Estimates for ideal, clean interfaces

Within ML-r²SCAN+rVV10, hexagonal VB₂(10-11) on top of bcc Cr(111) is found to have a work of separation of 3.8 J/m2. tetragonal CrO₂(101) on top of hexagonal Ti₂InN(0001) was studied in ML-r²SCAN+rVV10, where its work of separation equals 5.5 J/m2. Within ML-r²SCAN+rVV10, hexagonal Co(10-10) on top of cubic Si(100) (remark: this method failed a lab check: work of separation) is found to have a work of separation of 3.7 J/m2. Within ML-r²SCAN+rVV10, α-CdP₂(100) on top of perovskite GdGaO₃(100) is found to have a work of separation of 0.93 J/m2. cubic NbC(100) on top of monoclinic TiO(20-1) was studied in ML-r²SCAN+rVV10, where its work of separation equals 2.38 J/m2. monoclinic Ni₃Sn₄(100) on top of tetragonal Mn₂Au(103) was studied in ML-r²SCAN+rVV10, where its work of separation equals 2.57 J/m2. Within ML-r²SCAN+rVV10, P42/mnm TaO2(100) on R-3 CaSnF6(01-12) (remark: this method failed a lab check: work of separation) is found to have a work of separation of 1.25 J/m2. Within ML-r²SCAN+rVV10, Pnma Co2Si(001) on F-43m CdSe(110) (remark: this method failed a lab check: work of separation) is found to have a work of separation of 1.63 J/m2.